ML estimates for real and hypothetical materials:

Calculations on Ra6Tb9Cr4Cu3Si3Se33 (space group P-1) with ML-r2SCAN+D4 yield a direction-averaged phonon thermal conductivity of the isotopically pure crystal at 300 K from the Boltzmann transport equation with r2SCAN of 0.67 W m⁻¹ K⁻¹. With ML-r2SCAN+rVV10, we obtain for K8Li8Pa7TiS24 (space group P21) a direction-averaged phonon thermal conductivity of the isotopically pure crystal at 300 K from the Boltzmann transport equation with r2SCAN of 1.24 W m⁻¹ K⁻¹. Calculations on MnCrNb(PO4)3 (space group R3c) (at 300 K) with ML-r2SCAN+U yield an isotopically pure lattice thermal conductivity of 2.51 W m⁻¹ K⁻¹. With ML-r2SCAN+rVV10, we obtain for CrO3 (space group P21/c) (at 300 K) an isotopically pure lattice thermal conductivity of 1.97 W m⁻¹ K⁻¹. Calculations on Zn2Fe4Si5O18 (space group Cccm) with ML-r²SCAN yield a direction-averaged phonon thermal conductivity of the isotopically pure crystal at 300 K from the Boltzmann transport equation with r2SCAN of 4.0 W m⁻¹ K⁻¹. With ML-r²SCAN, we obtain for Tm2In4CuAg3S6 (space group P1) (absolute temperature 300 K) an isotopically pure lattice thermal conductivity of 0.49 W m⁻¹ K⁻¹. Calculations on RaPb2BrF5 (space group P4/nmm) (absolute temperature 300 K) with ML-r²SCAN yield an isotopically pure lattice thermal conductivity of 0.99 W m⁻¹ K⁻¹. With ML-r²SCAN, we obtain for Ti2Cu2InSb (space group I-42d) (absolute temperature 300 K) an isotopically pure lattice thermal conductivity of 9.2 W m⁻¹ K⁻¹. With ML-r2SCAN+rVV10, we obtain for ordered GeS0.25Se0.75 (space group R3m) a direction-averaged phonon thermal conductivity of the isotopically pure crystal at 300 K from the Boltzmann transport equation with r2SCAN of 3.5 W m⁻¹ K⁻¹. Calculations on TmWO4Br (space group P-1) (at 300 K) with ML-r²SCAN yield an isotopically pure lattice thermal conductivity of 1.58 W m⁻¹ K⁻¹. With ML-r²SCAN, we obtain for Bi2PbS4 (space group C2/m) (absolute temperature 300 K) an isotopically pure lattice thermal conductivity of 1.21 W m⁻¹ K⁻¹. With ML-r2SCAN+rVV10, we obtain for SrS3 (space group P-421m) (at 300 K) an isotopically pure lattice thermal conductivity of 1.64 W m⁻¹ K⁻¹. Calculations on Li8YBi7O16 (space group I4132) (temperature: 300) with ML-r²SCAN yield a direction-averaged phonon thermal conductivity of the isotopically pure crystal at 300 K from the Boltzmann transport equation with r2SCAN of 1.13 W m⁻¹ K⁻¹. With ML-r²SCAN, we obtain for Li3AlMo2O6(PO4)2 (space group P-1) (at 300 K) an isotopically pure lattice thermal conductivity of 1.88 W m⁻¹ K⁻¹. With ML-r²SCAN, we obtain for scandium orthotantalate (space group Cmmm) (temperature: 300) a direction-averaged phonon thermal conductivity of the isotopically pure crystal at 300 K from the Boltzmann transport equation with r2SCAN of 16.6 W m⁻¹ K⁻¹. With ML-r²SCAN, we obtain for Mg2CdSb2 (space group Ibca) a direction-averaged phonon thermal conductivity of the isotopically pure crystal at 300 K from the Boltzmann transport equation with r2SCAN of 0.98 W m⁻¹ K⁻¹. With ML-r2SCAN+rVV10, we obtain for Ba2BePAtSe (space group P4/mbm) a direction-averaged phonon thermal conductivity of the isotopically pure crystal at 300 K from the Boltzmann transport equation with r2SCAN of 1.84 W m⁻¹ K⁻¹. With ML-r²SCAN, we obtain for AlSbO4 (space group I41md) (temperature: 300) a direction-averaged phonon thermal conductivity of the isotopically pure crystal at 300 K from the Boltzmann transport equation with r2SCAN of 31.4 W m⁻¹ K⁻¹. With ML-r2SCAN+U, we obtain for NaCaFeF6 (space group P212121) (absolute temperature 300 K) an isotopically pure lattice thermal conductivity of 1.24 W m⁻¹ K⁻¹. With ML-r2SCAN+rVV10, we obtain for RbCuTe (space group P63/mmc) (absolute temperature 300 K) an isotopically pure lattice thermal conductivity of 2.88 W m⁻¹ K⁻¹. With ML-r2SCAN+rVV10, we obtain for Cu2Hg3S4 (space group C2/c) (temperature: 300) a direction-averaged phonon thermal conductivity of the isotopically pure crystal at 300 K from the Boltzmann transport equation with r2SCAN of 0.76 W m⁻¹ K⁻¹. With ML-r2SCAN+U, we obtain for TlV6CoO2F28 (space group C2/m) (absolute temperature 300 K) an isotopically pure lattice thermal conductivity of 0.82 W m⁻¹ K⁻¹. Calculations on La2ZrSnSe5S3 (space group Cmc21) (at 300 K) with ML-r2SCAN+rVV10 yield an isotopically pure lattice thermal conductivity of 1.70 W m⁻¹ K⁻¹. Calculations on C10H21NO3 (space group P21) (absolute temperature 300 K) with ML-r2SCAN+U yield an isotopically pure lattice thermal conductivity of 1.38 W m⁻¹ K⁻¹. With ML-r²SCAN, we obtain for Li2V4O11 (space group C2) a direction-averaged phonon thermal conductivity of the isotopically pure crystal at 300 K from the Boltzmann transport equation with r2SCAN of 1.75 W m⁻¹ K⁻¹. Calculations on CeCuTeS (space group Pm) (temperature: 300) with ML-r2SCAN+rVV10 yield a direction-averaged phonon thermal conductivity of the isotopically pure crystal at 300 K from the Boltzmann transport equation with r2SCAN of 1.61 W m⁻¹ K⁻¹. With ML-r²SCAN, we obtain for Sc4Ga4O11 (space group P1) a direction-averaged phonon thermal conductivity of the isotopically pure crystal at 300 K from the Boltzmann transport equation with r2SCAN of 2.77 W m⁻¹ K⁻¹. Calculations on Mn7Zn16Si8Se4S28 (space group Pmn21) (at 300 K) with ML-r²SCAN yield an isotopically pure lattice thermal conductivity of 6.4 W m⁻¹ K⁻¹. Calculations on silver jarosite (AgFe3(SO4)2(OH)6) (absolute temperature 300 K) with ML-r2SCAN+U yield an isotopically pure lattice thermal conductivity of 1.47 W m⁻¹ K⁻¹. Calculations on BeSiAs2 (space group Pmc21) (temperature: 300) with ML-r²SCAN yield a direction-averaged phonon thermal conductivity of the isotopically pure crystal at 300 K from the Boltzmann transport equation with r2SCAN of 115 W m⁻¹ K⁻¹. Calculations on BaZn2BeO4 (space group I-42m) (absolute temperature 300 K) with ML-r²SCAN yield an isotopically pure lattice thermal conductivity of 5.4 W m⁻¹ K⁻¹. Calculations on molybdenum dinitride (space group P-6m2) (absolute temperature 300 K) with ML-r²SCAN yield an isotopically pure lattice thermal conductivity of 217 W m⁻¹ K⁻¹.